These calculated values have been blurred a little, so none is exact.

The hole barrier from the lower sheet into the upper that approximate r2SCAN+rVV10 with HSE06 band edges assigns to SnS on ZrSe2 (remark: unreliable, as it has next to no gap; this method failed a lab check: barrier for holes) is about -0.1 eV.
Within approximate r2SCAN+rVV10 with HSE06 band edges, the hole barrier from the lower sheet into the upper for MgAl2Se4 on SnS2 (remark: unreliable, as it has next to no gap; this method failed a lab check: barrier for holes) comes to about -1.7 eV.
Checked the approximate r2SCAN+rVV10 with HSE06 band edges hole barrier from the lower sheet into the upper for an In2Se3-oct/GeBi$_{2}$Te$_{4}$ heterobilayer (remark: unreliable, as it has next to no gap; this method failed a lab check: barrier for holes) and got about 1.26 eV.
Question: For a WSeTe/PdS$_{2}$ heterobilayer (remark: this method failed a lab check: barrier for holes), what is the hole barrier from the lower sheet into the upper in approximate r2SCAN+rVV10 with HSE06 band edges? Answer: about -1.18 eV.
The approximate r2SCAN+rVV10 with HSE06 band edges result for the hole barrier from the lower sheet into the upper of antimonene on HfS2 (remark: unreliable, as it has next to no gap; this method failed a lab check: barrier for holes) is about -1.7 eV.
The hole barrier from the lower sheet into the upper that approximate r2SCAN+rVV10 with HSE06 band edges assigns to a SnO/HfSeS heterobilayer (remark: this method failed a lab check: barrier for holes) is -0.3 eV.
The approximate r2SCAN+rVV10 with HSE06 band edges hole barrier from the lower sheet into the upper for Mo0.25W0.75Se2 on PtTeSe (remark: this method failed a lab check: barrier for holes) is about -0.10 eV.
The value we adopt for the approximate r2SCAN+rVV10 with HSE06 band edges hole barrier from the lower sheet into the upper of PbBi2Te4 on SnS2 (remark: this method failed a lab check: barrier for holes) is -1.53 eV.
Approximate r2SCAN+rVV10 with HSE06 band edges | a MoSSe/MoSeTe heterobilayer (remark: this method failed a lab check: barrier for holes) | hole barrier from the lower sheet into the upper | about 0.17 eV
The approximate r2SCAN+rVV10 with HSE06 band edges result for the hole barrier from the lower sheet into the upper of a HfSSe/WSi$_{2}$N$_{4}$ heterobilayer (remark: this method failed a lab check: barrier for holes) is about 0.22 eV.
In the case of a Mo$_{0.25}$W$_{0.75}$Te$_{2}$/HfSe$_{2}$ heterobilayer (remark: unreliable, as it has next to no gap; this method failed a lab check: barrier for holes), the hole barrier from the lower sheet into the upper from approximate r2SCAN+rVV10 with HSE06 band edges is -0.85 eV.
When a WTeSe/PbFI heterobilayer (remark: this method failed a lab check: barrier for holes) is treated with approximate r2SCAN+rVV10 with HSE06 band edges, the hole barrier from the lower sheet into the upper is about -1.36 eV.
For a BiITe/PtSe$_{2}$ heterobilayer (remark: this method failed a lab check: barrier for holes), the hole barrier from the lower sheet into the upper at the approximate r2SCAN+rVV10 with HSE06 band edges level of theory is about 0.0 eV.
This section concerns a BiBrTe/HfSe$_{2}$ heterobilayer (remark: this method failed a lab check: barrier for holes), whose hole barrier from the lower sheet into the upper in approximate r2SCAN+rVV10 with HSE06 band edges is 0.1 eV.
The predicted hole barrier from the lower sheet into the upper for a PtTeSe/WTeSe heterobilayer (remark: this method failed a lab check: barrier for holes), using approximate r2SCAN+rVV10 with HSE06 band edges, is about 0.1 eV.
Property: hole barrier from the lower sheet into the upper; system: an YOI/MoTeSe heterobilayer (remark: this method failed a lab check: barrier for holes); approximate r2SCAN+rVV10 with HSE06 band edges value: about 1.24 eV.
Approximate r2SCAN+rVV10 with HSE06 band edges | a PtTeS/TeO$_{2}$ heterobilayer (remark: this method failed a lab check: barrier for holes) | hole barrier from the lower sheet into the upper | -0.10 eV
